Estimates, from a fitted model

Table. ML-estimated thermal conductivity [W/(m K)].
MgGeP2 (I-42d): 21
K2ErLuCl8: 1.1
AgInCr4O8: 5.0
Ta2FeSe5: 2.4
GdNiSb: 2.5
La3Ga5O12: 4.6
MgGeAs2: 8
Cd2Ge: 12
SrPb2: 13
La3TaO7 (C222_1): 1.3
Ti1.007O0.4S1.6: 3.4
LiNdW2O8: 2.5
Cu3CsS3Cl: 0.68
TbHoO3: 2.3
Pr3Lu3NbC3O16: 1.5
K4Ga2V: 1.4
SrSnAg2S4 (I222): 0.63
Al0.81In0.19As: 13
Ag2S2Sr: 1.1
Sr9MgCrSn7O27: 2.8
Rb0.6Cs1.4O: 1.0
Cu3SnSb7: 3.8
CoBS: 20
Cr4FeW2O11: 5.6